# Predictions of a model fitted to DFT for materials that may not exist

ML-r2SCAN predicts that the (21-30) surface plane of hexagonal HfSe [P-6m2] has a surface energy of 1.64 J/m².